Estimates from a network trained on simulations for known or invented materials.

We ran ML-r2SCAN on the (001) surface of ScMgHfAg (P4mm) and found that its vacuum work function is 3.43 eV.
When a (111)-oriented TiTc2Al surface (Fm-3m, #225) is calculated with ML-r2SCAN+rVV10, the vacuum work function is 4.26 eV.
We ran ML-r2SCAN+rVV10 on a (111)-oriented Sr3Au11 surface (Immm, #71) and found that its vacuum work function is 3.84 eV.
We ran ML-r2SCAN+rVV10 on a (021)-oriented Pb5Sn4 surface (C2/m, #12) and found that its vacuum work function is 4.05 eV.